Estimates, from a fitted model

# ML-estimated Young's modulus [GPa]; ML-estimated volume per atom [Å³/atom]; ML-estimated total thermal conductivity [W/(cm K)]; ML-estimated formation energy [eV/atom]; ML-estimated Debye temperature [kelvins]
Al₂Ta (space group P6/mmm), 231, 16.0, 0.257, -0.26, 423
lutetium monoxide, 231, 13.1, 0.260, -3.09, 349
Fe₂MnSi₀.₃₈Al₀.₆₂, 279, 11.4, 0.093, -0.22, 524
AsFe₃Ni (space group Pm3̄m), 127, 12.5, 0.098, -0.14, 309
Ca₀.₀₅Sr₀.₉₅VO₃, 235, 11.4, 0.183, -2.97, 588
IrPdV, 326, 14.0, 0.340, -0.31, 389
NaGaRhH5, 48.9, 10.7, 0.0226, -0.22, 333
Ru₂Sb₂TiZn, 168, 17.9, 0.0451, -0.42, 320
AgC₆Nb₅, 334, 11.5, 0.223, -0.43, 573
tricobalt nitride, 207, 9.9, 0.067, 0.03, 429
Ti₀.₇₇W₀.₂₃C, 505, 10.3, 0.288, -0.83, 796
Zr₀.₇₈Nb₀.₂₂Ti (space group Fm3̄m), 71, 19.9, 0.130, -0.04, 231
Gd3NbO7, 182, 13.6, 0.0099, -3.59, 422
AlCNb₃, 256, 15.0, 0.185, -0.49, 422
Nb₂O₇Sb, 150, 12.8, 0.0237, -2.44, 424
In₅Ta₂Zr₄, 158, 21, 0.138, -0.36, 282
Hf₀.₆₄Zr₀.₃₆B₂, 535, 10.0, 1.08, -1.10, 766
Co₅Li, 168, 11.4, 0.57, -0.01, 426
Co₂Mn₃Nb₂O₃, 190, 12.1, 0.075, -1.32, 386
AuC₂Ge₂Ti, 136, 14.8, 0.126, 0.03, 329
Ti₀.₆V₀.₄C, 475, 9.9, 0.273, -0.81, 883
Ti6SiPtC4, 300, 12.0, 0.162, -0.95, 602
K3InO3, 44.6, 19.8, 0.0202, -1.66, 281
DyLiMo₃O₁₁, 75, 14.0, 0.0218, -2.40, 337